Surrogate-model predictions

tetragonal MgSb2O6(100) deposited on orthorhombic BeAl2O4(010)
functional: ML-predicted r²SCAN+rVV10
work of separation: 1.38 J/m²

tetragonal AgTaF6(001) deposited on cubic BaTe(100)
functional: ML-predicted r²SCAN+rVV10
work of separation: 0.85 J/m²

trigonal Sb2Te(0001) deposited on trigonal CaMg2Sb2(0001)
functional: ML-predicted r²SCAN+rVV10
remark: this method failed a lab check: work of separation
work of separation: 0.36 J/m²

cubic Al(110) deposited on orthorhombic SrCaSi(100)
functional: ML-predicted r²SCAN+rVV10
remark: this method failed a lab check: work of separation
work of separation: 1.33 J/m²

rhombohedral B6P(10-11) deposited on tetragonal Cu2HgSiTe4(110)
functional: ML-predicted r²SCAN+rVV10
work of separation: 1.2 J/m²

cubic Sr3SnO(110) deposited on hexagonal Ti(0001)
functional: ML-predicted r²SCAN+rVV10
work of separation: 1.31 J/m²

Rh(111)/SiO2(110) (rutile structure) stack
functional: ML-predicted r²SCAN+rVV10
remark: this method failed a lab check: a work of adhesion's change between two substrates
work of separation: 0.95 J/m²

Ta(110)/ZrSi(111) (FeB type) stack
functional: ML-predicted r²SCAN+rVV10
remark: this method has passed no lab check, and failed one on pairs that react
work of separation: 4.03 J/m²